LiAlSi2N4 (Pc), temperature: 300; ML-r2SCAN meta-GGA; directionally averaged lattice thermal conductivity κ$_{l}$ at 300 K for a monoisotopic composition (Peierls–Boltzmann equation, r2SCAN): 97 W/m·K
Be$_{4}$Mg$_{2}$Te$_{3}$S$_{3}$ (#36), temperature: 300; ML-r2SCAN meta-GGA; directionally averaged lattice thermal conductivity κ$_{l}$ at 300 K for a monoisotopic composition (Peierls–Boltzmann equation, r2SCAN): 14.9 W/m·K
sulfur(VI) oxide (SO$_{3}$) (#52), at a temperature of 300 K; ML-r2SCAN meta-GGA; isotope-pure lattice thermal conductivity (LTC): 2.79 W/m·K
CsAcSiS4 (C2), temperature: 300; ML-r2SCAN+rVV10; directionally averaged lattice thermal conductivity κ$_{l}$ at 300 K for a monoisotopic composition (Peierls–Boltzmann equation, r2SCAN): 0.86 W/m·K
V$_{2}$FeYO$_{8}$ (#119); ML-r2SCAN meta-GGA; directionally averaged lattice thermal conductivity κ$_{l}$ at 300 K for a monoisotopic composition (Peierls–Boltzmann equation, r2SCAN): 2.46 W/m·K
ordered Hf$_{1.5}$Zr$_{1.5}$N$_{4}$ (#59), temperature: 300; ML-r2SCAN meta-GGA; directionally averaged lattice thermal conductivity κ$_{l}$ at 300 K for a monoisotopic composition (Peierls–Boltzmann equation, r2SCAN): 8.3 W/m·K
GaBiSeO$_{6}$ (#163); ML-r2SCAN meta-GGA; directionally averaged lattice thermal conductivity κ$_{l}$ at 300 K for a monoisotopic composition (Peierls–Boltzmann equation, r2SCAN): 5.0 W/m·K
Sn$_{4}$SrTe$_{5}$ (#129); ML-r2SCAN+rVV10; directionally averaged lattice thermal conductivity κ$_{l}$ at 300 K for a monoisotopic composition (Peierls–Boltzmann equation, r2SCAN): 1.25 W/m·K
Bi$_{2}$Ni$_{5}$Mn$_{12}$O$_{20}$ (#87), at a temperature of 300 K; ML-r2SCAN+U; isotope-pure lattice thermal conductivity (LTC): 3.8 W/m·K
SnSr$_{4}$N$_{4}$ (#14), temperature: 300; ML-r2SCAN meta-GGA; directionally averaged lattice thermal conductivity κ$_{l}$ at 300 K for a monoisotopic composition (Peierls–Boltzmann equation, r2SCAN): 2.11 W/m·K
C18H22CoN4O16 (P-1); ML-r2SCAN+rVV10; directionally averaged lattice thermal conductivity κ$_{l}$ at 300 K for a monoisotopic composition (Peierls–Boltzmann equation, r2SCAN): 2.08 W/m·K
HfLuBa$_{2}$HO$_{5}$ (#26), at a temperature of 300 K; ML-r2SCAN meta-GGA; isotope-pure lattice thermal conductivity (LTC): 3.4 W/m·K
K2MgCrS4 (P21/c); ML-r2SCAN+rVV10; directionally averaged lattice thermal conductivity κ$_{l}$ at 300 K for a monoisotopic composition (Peierls–Boltzmann equation, r2SCAN): 0.77 W/m·K
CrScTeO$_{6}$ (#163), at a temperature of 300 K; ML-r2SCAN+U; isotope-pure lattice thermal conductivity (LTC): 14.9 W/m·K
In$_{3}$SiGe$_{2}$Se$_{9}$ (#148); ML-r2SCAN+rVV10; directionally averaged lattice thermal conductivity κ$_{l}$ at 300 K for a monoisotopic composition (Peierls–Boltzmann equation, r2SCAN): 1.78 W/m·K
La2OTe2 (P21/c), at 300 K; ML-r2SCAN meta-GGA; isotope-pure lattice thermal conductivity (LTC): 1.96 W/m·K
Sn4TeS3 (Pm), temperature: 300; ML-r2SCAN+rVV10; directionally averaged lattice thermal conductivity κ$_{l}$ at 300 K for a monoisotopic composition (Peierls–Boltzmann equation, r2SCAN): 1.34 W/m·K
ScSb3S6 (C2/m), temperature: 300; ML-r2SCAN+rVV10; directionally averaged lattice thermal conductivity κ$_{l}$ at 300 K for a monoisotopic composition (Peierls–Boltzmann equation, r2SCAN): 1.80 W/m·K
CuNaF$_{4}$ (#140), at a temperature of 300 K; ML-r2SCAN meta-GGA; isotope-pure lattice thermal conductivity (LTC): 2.00 W/m·K
CaNaTaS4 (Cmcm), at 300 K; ML-r2SCAN+rVV10; isotope-pure lattice thermal conductivity (LTC): 1.11 W/m·K
GaReO5 (P-43m), at 300 K; ML-r2SCAN meta-GGA; isotope-pure lattice thermal conductivity (LTC): 1.61 W/m·K
CrNiBa$_{4}$O$_{8}$ (#67), at a temperature of 300 K; ML-r2SCAN+U; isotope-pure lattice thermal conductivity (LTC): 2.96 W/m·K
ZnMnSiO4 (R-3m), at 300 K; ML-r2SCAN+U; isotope-pure lattice thermal conductivity (LTC): 5.0 W/m·K
C8H10O5 (P21), at 300 K; ML-r2SCAN meta-GGA; isotope-pure lattice thermal conductivity (LTC): 1.26 W/m·K